Cs3GeSe3 [C2/m]
functional: ML-r2SCAN+rVV10
effective mass of electrons: 0.7 mₑ

BaF6Ti [R-3]
functional: ML-r²SCAN
effective mass of electrons: 24 mₑ

CrO5Si [C2/c]
functional: ML-r²SCAN
effective mass of electrons: 4 mₑ

Ge3N5Na5S5Sn2 [Cm]
functional: ML-r2SCAN, without spin-orbit coupling, over all directions
effective mass of electrons: 0.4 mₑ

BGaO4Sr [C2/c]
functional: ML-r²SCAN
effective mass of electrons: 0.5 mₑ

MnPS3 [R-3]
functional: ML-r2SCAN+rVV10
effective mass of electrons: 1.7 mₑ

Br4C4O [Pc]
functional: ML-r2SCAN+rVV10
effective mass of electrons: 3 mₑ

F2H4N2Sn [C2/m]
functional: ML-r2SCAN+rVV10
effective mass of electrons: 0.5 mₑ